Approximate values: calculated results with some random noise added.

The approximate HSE06 functional places the migration energy barrier Em parallel to the (0 0 1) plane for vacancy-mediated nitrogen diffusion on the sulfur sublattice in tungsten disulfide (WS2) (P63/mmc, bulk 2H, q=+1) at about 3.7 eV.
Question: For Mn migration by the interstitial mechanism in GaAs (F-43m, zinc-blende, charge +2, unpaired electrons: 5), what is the 3D migration barrier in approximate r2SCAN? Answer: about 1.06 eV.
When Ge_i diffusion in hafnium silicate (HfSiO4) (I41/amd, zircon-type, q=0) (remark: The lowest form's or the saddle's largest moves, in the smaller cell and then in HSE06, add up to over 0.8 Å, so HSE06's value is less sure) is treated with approximate r2SCAN, the barrier to migration in the [0 0 1] direction is 0.57 eV.
Method: approximate r2SCAN; property: 3D migration barrier; structure: vacancy-mediated zinc diffusion on the silver sublattice in silver (Ag) (Fm-3m, fcc); value: about 0.8 eV.
In approximate HSE06, the migration energy barrier Em parallel to the (1 0 -1) plane associated with vacancy-mediated aluminum diffusion on the titanium sublattice in titanium dioxide (TiO2) (I41/amd, anatase, q=-5) (remark: The guest and the vacancy have formal charges of one sign, so they may repel, and be kept together only by the definition) is 2.26 eV.
Modelling Cr_i diffusion in yttrium oxyfluoride (YOF) (R-3m, rhombohedral, q=+3, unpaired electrons: 3) (remark: r2SCAN's barrier changed by +0.56 eV from the smaller supercell to the larger, so it may not be converged in the cell's size; In r2SCAN the search met a form with two or more host atoms on other elements' sites, 2.6 eV under the path's top) with approximate r2SCAN, one finds that the migration energy barrier Em parallel to the (0 0 1) plane is about 3.65 eV.
The approximate r2SCAN functional places the 3D migration barrier for Mn migration by the vacancy mechanism in NiSi2 (Fm-3m, fluorite-type, on Ni's site, paired with a vacancy of Ni) (remark: The final single points moved r2SCAN's barrier by +0.35 eV, so it depends on the k-points, or on which electronic state a run finds; In r2SCAN the search met a form with two or more host atoms on other elements' sites, 1.5 eV under the path's top; The r2SCAN search in 96 sites also met a path whose top is at only about 3.0 eV) at about 3.94 eV.
[approximate r2SCAN] The barrier to migration in the [1 0 0] direction for P_i diffusion in hafnium oxide (HfO2) (Pca21, polar orthorhombic, q=-1) is about 0.5 eV.
For a system consisting of H migration by the interstitial mechanism in CaF2 (Fm-3m, fluorite-type, charge +1), the approximate HSE06 3D migration barrier is 0.5 eV.
